Within ML-HSE06 on a learned potential's paths, oxygen vacancy migration in HfZn2O4 [No. 95] (ion charge: -2, path: the easiest) is found to have a migration barrier of 0.89 eV.